Estimates, from a fitted model

For each compound: ML-estimated zero-frequency dielectric constant; ML-estimated band-gap energy [eV]; ML-estimated atomic volume [Å³]; ML-estimated shear modulus [GPa]
MgGeTeO6, 10 4.46 10.73 78
EuErO3, 19 3.92 14.14 71
LiBr0.1Cl0.9, 12 8.53 17.66 20
CeBrO, 13 3.09 21.3 31
BaGe2(YbO4)2 (Pnma, orthorhombic), 13 4.00 14.10 50
Fe0.2Co0.8BO3, 10 2.13 8.94 80
Ta0.13KNb0.87O3, 160 3.23 13.30 61
O9Se2Te, 7.7 3.39 14.63 18
Ba2MgCe2O7, 20 3.42 15.40 59
KNbZnO4, 10 4.44 16.15 23